Values estimated by a neural network (not simulated directly).

We ran ML-r²SCAN on ZrSc3Al8Zn6Au2 (Cmc21) and found that its width of hyperbolic range is 0.00 eV.
When SrIr3Ga2 (P6/mmm) is calculated with ML-r²SCAN, the width of hyperbolic range is 0.00 eV.